Learned estimates of DFT results for possibly hypothetical materials (not calculations):

crystal, symmetry, functional, vibrational free energy F_vib at T = 298 K [meV per atom]
CuK2Sb, No. 63, ML-r²SCAN+rVV10, -62
Tl2Nb6AlBr18, R-3m, ML-r²SCAN+U, -44
Al4P, No. 221, ML-r²SCAN, 1
Cr4Gd4SiO20, No. 12, ML-r²SCAN, 44
Sr2LaNbO6, Pc, ML-r²SCAN, 17
RuZrCu6S8, No. 216, ML-r²SCAN, -10
SnTi3, No. 63, ML-r²SCAN, -13
Pd4Y3Ge4, No. 71, ML-r²SCAN, -34
MgN2O6, No. 205, ML-r²SCAN+U, 83
MoY, No. 65, ML-r²SCAN, -34
Ta4PdZn3, No. 11, ML-r²SCAN, -31
Nb2AlN, P63/mmc, ML-r²SCAN, 27
LaFe4, I4/mmm, ML-r²SCAN, -26
Cs8K4SnGe2F18, Fdd2, ML-r²SCAN+rVV10, -36
ZnScGaO4, Imma, ML-r²SCAN, 43
Cu2PdO4, P-1, ML-r²SCAN, 39